Estimates for ideal, clean interfaces

When TiO2 (110) (rutile structure) covered by Ni (111) is calculated with estimated r2SCAN+rVV10 (remark: this method failed a lab check: a work of adhesion's change between two substrates), the work of separation is 1.49 J/m².
When I4/mcm W5Si3(100) on P4/nmm HfSiS(001) is calculated with estimated r2SCAN+rVV10, the work of separation is 1.32 J/m².